According to ML-r2SCAN+rVV10, cubic Y2Th12Si9Ag [Pm-3m] has a shear modulus of 46.4 GPa.

At the ML-r2SCAN level, ZnCoSi [Pmmm] shows a shear modulus of 74 GPa.

According to ML-r2SCAN, monoclinic SnAsPd [P21/c] has a shear modulus of 40.7 GPa.

At the ML-r2SCAN+rVV10 level, RbNdAgBiCl18 [P-1] shows a shear modulus of 5.3 GPa.

According to ML-r2SCAN, orthorhombic La3Si2Ag5Au3 [Cmcm] has a shear modulus of 31.7 GPa.

At the ML-r2SCAN+U level, orthorhombic RbVOTe4 [Fdd2] shows a shear modulus of 7.2 GPa.

According to ML-r2SCAN, tetragonal Be2ThGeN4 [I-42m] has a shear modulus of 88 GPa.

According to ML-r2SCAN+rVV10, orthorhombic sodium selenide (Na2Se) [Pnma] has a shear modulus of 14.3 GPa.

At the ML-r2SCAN level, monoclinic NaScGe2O6 [C2/c] shows a shear modulus of 50 GPa.

At the ML-r2SCAN level, tetragonal samarium cobalt yttrium silicide Sm2CoY3Si4 [P-4m2] shows a shear modulus of 50 GPa.

At the ML-r2SCAN level, CaSnAuTa2 [P4/nmm] shows a shear modulus of 35.5 GPa.

At the ML-r2SCAN level, cubic Ta2ZnNb intermetallic [Fm-3m] shows a shear modulus of 42.2 GPa.